Properties predicted by machine learning (not first-principles results):

At the ML-r²SCAN level, Au1 Cu4 Pt1 [P4/mmm, #123] shows an interband ε2 (1.5 eV) of 19.0.
According to ML-r²SCAN, WIr2Pt3 [P-4m2] has an interband ε2 (1.5 eV) of 45.0.
According to ML-r²SCAN, P1 Sc3 [I-4, #82] has an interband ε2 (1.5 eV) of 20.9.
According to ML-r²SCAN, Co1 Hf1 Mg1 Si1 [R-3, #148] has an interband ε2 (1.5 eV) of 21.5.
According to ML-r²SCAN, Sb4 W2 Zr1 [Pmm2, #25] has an interband ε2 (1.5 eV) of 20.1.
At the ML-r²SCAN level, Cu1 Ir1 Sn2 Ti2 V1 [C2/m, #12] shows an interband ε2 (1.5 eV) of 28.0.
According to ML-r²SCAN+rVV10, Y3Si2N2 [P21/m] has an interband ε2 (1.5 eV) of 7.1.
According to ML-r²SCAN, Ba4 Sr3 [I4/mmm, #139] has an interband ε2 (1.5 eV) of 13.2.
At the ML-r²SCAN level, Zr2Cu2Ga [Pm-3m] shows an interband ε2 (1.5 eV) of 27.5.
At the ML-r²SCAN level, Cu4 Ge5 Mn1 Ti8 Y1 [C2/m, #12] shows an interband ε2 (1.5 eV) of 24.2.
At the ML-r²SCAN level, Ca2Rh2ZnSn3 [Cm] shows an interband ε2 (1.5 eV) of 16.7.
According to ML-r²SCAN, Au6 Ga2 Sc1 Sn2 Y1 [P4/mmm, #123] has an interband ε2 (1.5 eV) of 29.1.